Formula  Space group  Case  Functional  Result
SmNiGa  Pnma  (100) surface  ML-r2SCAN  adsorption energy of S by r2SCAN -3.06 eV
(0 0 1) Co2Ni13 surface  P-1  -  ML-RPBE  adsorption energy of H by RPBE -0.41 eV
(2 4 1) Nd4SmTbTa2C8 surface  C2/m  -  ML-RPBE  adsorption energy of C by RPBE 1.89 eV
(1 1 0) TaRuRhZn surface  P1  -  ML-RPBE  adsorption energy of C by RPBE 1.93 eV
(10-10) NiCuCr2 surface  P-3m1  -  an ML model of the study of adsorption in HSE06 (starting from r2SCAN's structures)  adsorption energy of O by HSE06 -1.05 eV
(1 1 3) Zn13Ge2 surface  P-1  -  an ML model of the study of adsorption in HSE06+D4 (starting from r2SCAN's structures)  adsorption energy of H by HSE06+D4 0.13 eV
Mg2GeS4  I-42m  (110) surface  an ML model of the study of adsorption in HSE06 (starting from r2SCAN+rVV10's structures)  adsorption energy of O by HSE06 1.46 eV
RuMo3  I4/mmm  (112) surface  ML-RPBE  adsorption energy of CH3 by RPBE 0.26 eV
Rh6TlSn4  P-6m2  (0001) surface  ML-r2SCAN  adsorption energy of H by r2SCAN -0.82 eV
(1 1 1) Fe6GeB2 surface  Immm  -  ML-RPBE  adsorption energy of O by RPBE -0.59 eV
(1 0 0) TiV6Mo3 surface  P2_1/m  -  ML-RPBE  adsorption energy of H by RPBE -0.83 eV
(2 0 1) Ti4InN3 surface  P4bm  -  an ML model of the study of adsorption in HSE06+D4 (starting from r2SCAN+rVV10's structures)  adsorption energy of S by HSE06+D4 -2.73 eV